Machine-learning estimates, not calculations

## Co (10-10) [P63/mmc]/NaCl (100) [Fm-3m] interface
ML-predicted r2SCAN+rVV10 results
remark: this method failed a lab check: work of separation
work of separation W_sep: 0.84 J m⁻²

## Ba (110) coating on C-terminated W2C (110)
ML-predicted r2SCAN+rVV10 results
remark: this method has passed no lab check, and failed one on pairs that react
work of separation W_sep: 2.22 J m⁻²

## Nb2AlC (10-10) [P63/mmc]/KAuO2 (011) [Pmmm] interface
ML-predicted r2SCAN+rVV10 results
remark: this method failed a lab check: work of separation
work of separation W_sep: 2.25 J m⁻²

## Tl (0001) coating on Ti2N (101)
ML-predicted r2SCAN+rVV10 results
remark: this method has passed no lab check, and failed one on pairs that react
work of separation W_sep: 1.82 J m⁻²